Properties predicted by machine learning for real and hypothetical materials (not simulated directly):

SiO2–CaO–MgO glass (82 mol% SiO2, 14 mol% CaO, 4 mol% MgO) / an ML model of a learned potential / mass per unit volume 2.4 g/cm^3
Fe (110) bonded to RuO2 (110) (rutile structure) / ML-r2SCAN+rVV10 (remark: this method failed a lab check) / work of separation 3.3 J/m^2
amorphous SiO2/HfO2 with an oxide layer of 50% Be and 50% P, at 3.6×10¹⁴ cations/cm² / ML-r2SCAN meta-GGA (remark: a learned potential made the glass; this method failed a lab check; the HfO2 is largely crystalline) / gate threshold voltage shift -0.13 V
cubic O12Si5Sn2 (#221), Al_Si / ML-DD-RSH-CAM (remark: further charges may be stable) / charge-state transition level (0/-1) referenced to the VBM 2.0 eV
hexagonal intermetallic Ca6RuBi2 (#189), (10-10) face / ML-r2SCAN meta-GGA / electron work function 2.6 eV
Ti2CCl2/ML GaTe junction / ML-r2SCAN+rVV10 / unrelaxed work of adhesion 0.2 J/m^2
Ti (11-20)/ML MoSe2 junction / ML-r2SCAN+rVV10 with HSE06 band edges (remark: this method failed a lab check) / n-type Schottky barrier 1.0 eV
orthorhombic MnAlSi2 (manganese aluminum silicide) (#65), (0 2 1) face / ML-r2SCAN meta-GGA / electron work function 4.5 eV
cubic intermetallic ZrNiZn (#217) / ML-r2SCAN meta-GGA / bulk elastic modulus 141 GPa
trigonal Br7Cl3GeNd2Rb8 (#147) / ML-r2SCAN+rVV10 / electron effective mass m* 1.1 m0
R-3c LaAlO3(10-14) on P-43m Cu3VS4(100) / ML-r2SCAN+rVV10 with HSE06 band edges / valence band offset of LaAlO3 with respect to Cu3VS4 -1.7 eV
rhombohedral CdMgTe2 (cadmium magnesium telluride) (#146) / ML-r2SCAN+rVV10 / G-modulus 12 GPa
orthorhombic BaLaCuSe3 (barium lanthanum copper selenide) (#62), T/K = 300 / ML-r2SCAN+rVV10 / lattice thermal conductivity without isotope scattering 1.6 W/(m K)
La3W(O2)4 (I-42m), (310) surface / ML-r2SCAN meta-GGA / E_surf 0.7 J/m^2
CaAu5 on Si(001) / ML-r2SCAN with HSE06 band edges (remark: this method failed a lab check) / n-type Schottky barrier 0.4 eV
Hg2InBr (Cmcm), neutral Br vacancy, Br-rich / ML-r2SCAN+rVV10 / defect formation energy 2.2 eV
cubic intermetallic YZr3Ru4 (#229), (2 1 1) face / ML-r2SCAN+U / electron work function 3.5 eV
orthorhombic intermetallic ErNi2In (#51) / ML-r2SCAN meta-GGA (remark: 4f levels left out) / estimated band gap 0.0 eV
As (01-12)/ML SnSe junction / ML-r2SCAN+rVV10 with HSE06 band edges (remark: this method failed a lab check) / n-type Schottky barrier 1.0 eV
YIn3/AlN (10-10) / ML-r2SCAN with HSE06 band edges (remark: this method failed a lab check) / n-type Schottky barrier 2.3 eV
cubic CFeHf6 (#216) / ML-r2SCAN meta-GGA / bulk resistivity at room temperature 189 μΩ-cm
PdGa5/Si (111) / ML-r2SCAN with HSE06 band edges (remark: this method failed a lab check) / n-type Schottky barrier 0.7 eV
LaNiRh2Ga4 (R-3m) / ML-r2SCAN meta-GGA / bare plasma frequency ω_pl 4.3 eV
NbPd3/diamond (001) / ML-r2SCAN with HSE06 band edges (remark: this method failed a lab check) / n-type Schottky barrier 4.1 eV